Within ML-r2SCAN+rVV10, tetragonal WSi2 (001) deposited on anti-ThCr2Si2-type Gd2BiO2 (101) (remark: this method failed a lab check) is found to have a work of separation W_sep of 1.62 J/m2.
Within ML-r2SCAN+rVV10 with HSE06 band edges, the rhombohedral RbNdS2 (10-14)/tetragonal InGaAs2 (100) [zincblende (110)] heterojunction (remark: 4f levels left out) is found to have a valence band offset ΔE_v (positive if lower in InGaAs2) of -1.55 eV.
HfScZnGa (C2/c) was studied in ML-DFT-r2SCAN, where its unscreened plasma frequency equals 3.14 eV.
Within ML-r2SCAN+rVV10, the (130) surface of SrPtSi2 (Cmcm) is found to have a vacuum work function of 3.71 eV.
the Sb (0001)/Ti-terminated Ti3AlC2 (0001) interface was studied in ML-r2SCAN+rVV10 (remark: this method failed a lab check), where its work of separation W_sep equals 2.13 J/m2.
Within ML-DD-RSH-CAM with spin-orbit coupling, RbGeIO6 (P312, trigonal) is found to have a predicted band gap E_g of 7.09 eV.
Within ML-r2SCAN with HSE06 band edges, Si at the B position (SiB) in BaSb2B2O7 (R32, rhombohedral) (in the growth that favours it most) (remark: further charges may be stable) is found to have a defect formation enthalpy with the Fermi energy at midgap of 1.12 eV.
Within ML-DFT-r2SCAN, LiMnFeZrN4 (Amm2, orthorhombic) is found to have a bulk modulus of 159 GPa.
Within ML-DFT-r2SCAN, Tl2Ba2O5 (Pnma, orthorhombic) is found to have a bulk modulus of 76 GPa.
Ca4Pt2HfTiO12 (P-3m1, trigonal) was studied in ML-r2SCAN+rVV10, where its predicted band gap E_g equals 1.85 eV.
crystalline TiWN2 in contact with amorphous SiO2 was studied in ML-DFT-r2SCAN (remark: a learned potential made the glass), where its unrelaxed work of separation equals 1.07 J/m2.
Within ML-HSE06 + SOC, the junction between GaSb and In0.75Al0.25As0.9375Sb0.0625, coherently strained to (001)-oriented InP (remark: this method failed a lab check) is found to have a conduction band offset ΔE_c (positive if lower in GaSb) of -0.73 eV.
The Mo_Mg + Mg_Mo antisite pair in MgMo6Se8 (P-1, triclinic) (charge: 0) was studied in ML-DFT-r2SCAN, where its formation energy of a close antisite pair equals 2.16 eV.
O vacancy in Mg20Ta6As4O45 (Pbcn) was studied in ML-DFT-HSE06 (remark: further charges may be stable), where its (0/1−) thermodynamic transition level above the valence band edge equals 4.83 eV.
SrMnP2O7 (P21/c, monoclinic) was studied in ML-DFT-r2SCAN, where its hole effective mass equals 30.9 m₀.
the junction between AlxGa1−xAs (x = 0.25) and Si1−xGex (x = 0.0625), coherently strained to (110)-oriented Ge was studied in ML-HSE06 + SOC (remark: this method failed a lab check), where its valence band offset ΔE_v (positive if lower in Si0.9375Ge0.0625) equals -0.11 eV.
Within ML-DFT-HSE06, a Sr3Nb6Si4O26(10-10) slab (P-62m, hexagonal) (from the bulk band edges) is found to have a valence band maximum below the vacuum level of 8.83 eV.
Within ML-r2SCAN+rVV10, MgCdIn4S8 (P-1, triclinic) (at 300 K) is found to have a monoisotopic lattice thermal conductivity of 3.08 W m-1 K-1.
Lu3AuO6 (P-1, triclinic) was studied in ML-DFT-r2SCAN, where its effective mass of electrons equals 1.85 m₀.
Within ML-DFT-r2SCAN, Sr4Ti3ZrO12 (P-1, triclinic) is found to have an effective mass of electrons of 0.72 m₀.
Within ML-r2SCAN+rVV10, a-B-Sr-Zr-O-N (cation ratio B:Sr:Zr = 69:17:14, N/(N+O) = 0.6) (remark: a learned potential made the glass) is found to have a volumetric mass density of 3.31 g cm⁻³.
Within ML-DFT-r2SCAN, a LaRu2/3C-SiC (110) stack is found to have a γ_int of 1.17 J/m2.
Within ML-r2SCAN+rVV10, Ba6Bi3O (Cmc21, orthorhombic) is found to have a formation enthalpy of -1.39 eV per atom.
hexagonal Zr5Si3 (10-10) deposited on tetragonal LaOBr (001) was studied in ML-r2SCAN+rVV10 (remark: this method failed a lab check), where its work of separation W_sep equals 0.71 J/m2.